{"compound": "P21/m HfTe3(001) on Pmn21 TaIrTe4(001)", "method": "ML-r²SCAN+rVV10", "remark": "this method failed a lab check", "ideal work of separation (W_sep) [J/m2]": 0.29}
{"compound": "orthorhombic NdScO3(001) on a rhombohedral LiCoO2(10-14) substrate", "method": "ML-r²SCAN+rVV10", "remark": "this method failed a lab check", "ideal work of separation (W_sep) [J/m2]": 1.62}
{"compound": "rhombohedral Cr2O3(01-12) on a hexagonal BeO(11-20) substrate", "method": "ML-r²SCAN+rVV10", "remark": "this method failed a lab check", "ideal work of separation (W_sep) [J/m2]": 2.19}
{"compound": "cubic PdSb2(100) on a tetragonal W5Si3(101) substrate", "method": "ML-r²SCAN+rVV10", "remark": "this method failed a lab check", "ideal work of separation (W_sep) [J/m2]": 2.38}
{"compound": "rhombohedral PtTe(0001) on a tetragonal SrZnF4(101) substrate", "method": "ML-r²SCAN+rVV10", "remark": "this method failed a lab check", "ideal work of separation (W_sep) [J/m2]": 0.37}
{"compound": "tetragonal SrZnF4(101) on a cubic Nb(100) substrate", "method": "ML-r²SCAN+rVV10", "remark": "this method failed a lab check", "ideal work of separation (W_sep) [J/m2]": 1.91}
{"compound": "monoclinic MoO2(10-1) on a TiO2(100) (P42/mnm) substrate", "method": "ML-r²SCAN+rVV10", "remark": "this method failed a lab check", "ideal work of separation (W_sep) [J/m2]": 2.41}
{"compound": "hexagonal Ni3N(10-11) on a trigonal ZrTe2(0001) substrate", "method": "ML-r²SCAN+rVV10", "remark": "this method failed a lab check", "ideal work of separation (W_sep) [J/m2]": 1.64}
{"compound": "orthorhombic WTe2(001) on a tetragonal ScVO4(100) substrate", "method": "ML-r²SCAN+rVV10", "remark": "this method failed a lab check", "ideal work of separation (W_sep) [J/m2]": 0.30}
{"compound": "trigonal Te(10-10) on a cubic Li2S(111) substrate", "method": "ML-r²SCAN+rVV10", "remark": "this method failed a lab check", "ideal work of separation (W_sep) [J/m2]": 0.27}
{"compound": "tetragonal TiAl(110) on an Y3Ga5O12(100) (Ia-3d) substrate", "method": "ML-r²SCAN+rVV10", "remark": "this method failed a lab check", "ideal work of separation (W_sep) [J/m2]": 2.41}
{"compound": "cubic BaMoO3(100) on a hexagonal MnAs(10-10) substrate", "method": "ML-r²SCAN+rVV10", "remark": "this method failed a lab check", "ideal work of separation (W_sep) [J/m2]": 1.20}